Al₃PN [Cmcm, No. 63] / ML-r2SCAN meta-GGA / ρ_calc: 2.89 g/cm^3
ThRuAsN [Amm2] / ML-r2SCAN meta-GGA / ρ_calc: 9.9 g/cm^3